These calculated values have been blurred a little, so none is exact

approximate HSE06 hybrid DFT gives a vacancy–Si defect pair (V_Ga–Si_Ga) in beta-gallium(III) oxide in #12 (remark: Si_Ga–v_Ga can rearrange into a lower defect; v_Ga can rearrange into a lower defect) a binding energy (> 0 is attractive) for n-type limit, E_F = E_c of 1.68 eV.
approximate HSE06 hybrid DFT gives a H–vacancy defect pair (H_i–V_O) in tetragonal STO (remark: sensitive to the host's soft mode; the perfect host can distort, which the reference lacks; the atom fills the vacancy) a binding energy (> 0 is attractive) for V_O^2+ + H_i^+ + 2 e⁻ -> (V_O–H_i)^+ of 2.03 eV.
approximate HSE06 hybrid DFT gives a vacancy–As defect pair (V_C–As_C) in carbon in #227 an acceptor ionization energy (−/0) of 1.68 eV.
approximate HSE06 hybrid DFT predicts that a Mg–La defect pair (Mg_Al–La_Al) in corundum (aluminum oxide) has a binding energy (> 0 is attractive) for E_F = E_v + E_g/2 of 0.17 eV.
approximate HSE06 hybrid DFT predicts that B interstitial migration in germania in #136 (rutile, q = +3) has a migration barrier along [0 0 1] of 0.61 eV.
approximate HSE06 hybrid DFT gives Si on As's site next to interstitial Li in zinc-blende GaAs in F-43m a binding energy (> 0 is attractive) for neutral pair from neutral constituents of 1.45 eV.
approximate HSE06 hybrid DFT predicts that a vacancy of O next to interstitial H in monoclinic HfO2 in P21/c (remark: the atom fills the vacancy) has a (+/3+) defect level below the bottom of the conduction band of 3.51 eV.
approximate r2SCAN meta-GGA predicts that B interstitial migration in zinc(II) oxide (q = +3) has a migration barrier in the (0 0 1) plane of 1.45 eV.